ML estimates for known or invented materials

formula	space group	case	theory	result
Al3MnTc2	P4/mmm	(103) surface	ML-RPBE	DFT (RPBE) adsorption energy for N* -0.87 eV
ZrTi2Ga	P2/m	(111) surface	an ML model of the study of adsorption in HSE06 (starting from r²SCAN's structures)	HSE06-calculated hydrogen adsorption energy ΔE_H -1.38 eV
Fe4CoAl2	R-3m	(11-20) surface	an ML model of the study of adsorption in HSE06 (starting from r²SCAN's structures)	HSE06-calculated hydrogen adsorption energy ΔE_H -0.80 eV
AuCu2Sn	P6_3/mmc	(10-12) surface	ML-r²SCAN	ΔE_ads(NH3) at the r²SCAN level -0.71 eV
Mn2NiS4	C2/m	(001) surface	an ML model of the study of adsorption in HSE06+D4 (starting from r²SCAN's structures)	adsorption energy ΔE_H calculated with HSE06+D4 -0.15 eV
Hf4BN2	C2/m	(001) surface	an ML model of the study of adsorption in HSE06+D4 (starting from r²SCAN's structures)	E_ads of CO (HSE06+D4) -3.56 eV
MgMo3O7	P-1	(01-1) surface	ML-r²SCAN	ΔE_ads(CO) at the r²SCAN level -1.01 eV
C19H15N3O3	P-1	(101) surface	ML-RPBE	DFT (RPBE) adsorption energy for O* 2.07 eV
Pd8SbY2	C2/m	(112) surface	ML-r²SCAN	adsorption energy E_ads of H at the r2SCAN level -0.64 eV
AsCr4P7	Pnma	(101) surface	an ML model of the study of adsorption in HSE06+D4 (starting from r²SCAN's structures)	E_ads of CO (HSE06+D4) -1.38 eV
Ge3MgPt4Sr2	P-4m2	(001) surface	ML-RPBE	adsorption energy of OH calculated with the RPBE functional -1.22 eV
Fe5Mn5Pt2	I4/mmm	(114) surface	ML-BEEF-vdW, on RPBE's structures	BEEF-vdW hydrogen adsorption energy E_ads -0.56 eV
TeZn3	P6_3/mmc	(10-10) surface	ML-r²SCAN	ΔE_ads(CO) at the r²SCAN level -0.27 eV
CeNiSb2	P2_1/m	(103) surface	ML-r²SCAN	adsorption energy E_ads of F at the r2SCAN level -2.06 eV
Ti5S8	C2/m	(31-2) surface	an ML model of the study of adsorption in HSE06+D4 (starting from r²SCAN+rVV10's structures)	adsorption energy ΔE_S calculated with HSE06+D4 -0.21 eV
Mg3Ni4Sb4Zn9	R-3m	(01-15) surface	an ML model of the study of adsorption in HSE06 (starting from r²SCAN+rVV10's structures)	HSE06-calculated oxygen adsorption energy ΔE_O -0.38 eV
BaO4Sn3	R3m	(10-14) surface	an ML model of the study of adsorption in HSE06+D4 (starting from r²SCAN's structures)	E_ads of OH (HSE06+D4) 0.16 eV
Ce21Gd2Hg7NaO9	Pnma	(100) surface	ML-BEEF-vdW, on RPBE's structures	BEEF-vdW adsorption energy of CO -1.90 eV
KMo10Se26V3	Pa-3	(100) surface	ML-RPBE	DFT (RPBE) adsorption energy for H* 0.09 eV
Ag5Mg3Pt8	R3m	(11-20) surface	ML-RPBE	adsorption energy of OH calculated with the RPBE functional -0.17 eV
Mn5SnY2	I4/mmm	(101) surface	ML-r²SCAN	adsorption energy E_ads of H at the r2SCAN level -0.94 eV
PtSn	P6_3/mmc	(11-21) surface	ML-RPBE	adsorption energy of CO calculated with the RPBE functional -0.68 eV
Cu24Ni5	I-43m	(100) surface	an ML model of the study of adsorption in HSE06 (starting from r²SCAN's structures)	HSE06-calculated oxygen adsorption energy ΔE_O 0.57 eV
HgMoO6Ti	Pbcn	(001) surface	ML-RPBE	DFT (RPBE) adsorption energy for H* -0.36 eV
Ba2GeHg	Fm-3m	(100) surface	an ML model of the study of adsorption in HSE06+D4 (starting from r²SCAN's structures)	adsorption energy ΔE_H calculated with HSE06+D4 -0.19 eV
HfNiSi	Pnma	(210) surface	ML-r²SCAN	adsorption energy E_ads of C at the r2SCAN level 2.16 eV
Au5Ga2Y	I4/mmm	(103) surface	ML-r²SCAN	ΔE_ads(CO) at the r²SCAN level -0.76 eV
LiRhSiSn	F-43m	(111) surface	ML-r²SCAN	adsorption energy E_ads of O at the r2SCAN level -1.07 eV
strontium monoxide	Fm-3m	(211) surface	an ML model of the study of adsorption in HSE06+D4 (starting from r²SCAN+rVV10's structures)	E_ads of CO (HSE06+D4) -0.95 eV
ScS	P63/mmc	(10-10) surface	ML-r²SCAN	ΔE_ads(NH2) at the r²SCAN level -1.84 eV
Au6Cu5	Immm	(123) surface	ML-RPBE	DFT (RPBE) adsorption energy for H* 0.05 eV
Al2B2Be9Ca3O18	Pnma	(011) surface	ML-RPBE	DFT (RPBE) adsorption energy for O* 1.66 eV